A fitted model's guesses for known or invented materials (not simulated directly)

Calculations on tetragonal LiBa4BiTe3 in I-4m2 with ML-r²SCAN+rVV10 yield an electron effective mass of 0.43 electron masses.
With ML-r²SCAN+rVV10, we obtain for the orthorhombic GeS (100)/cubic Ge (111) interface (remark: this method failed a lab check) a work of separation of 0.77 J/m².
Calculations on hexagonal Sr3NbVNiO9 in P6_3/mmc with ML-DFT-PBEsol yield a formation energy of -2.64 eV per atom.
Calculations on amorphous ZrO2-HfO2-MgO (molar ratio 39:32:29) with ML-r²SCAN with HSE06's shift (remark: a learned potential made the glass; this method failed a lab check) yield a predicted Tauc gap of 5.36 eV.